Estimated by a model fitted to DFT

crystal, symmetry, system, functional, result
GaN, P63mc, "+2 state of Se_N + V_N complex, wurtzite", surrogate r2SCAN, migration barrier 4.26 eV
monoclinic HfO2, -, "nearest-neighbor pair of an extra, interstitial Fe atom and C at an O site", ML-predicted HSE06, binding energy in the neutral charge state 2.85 eV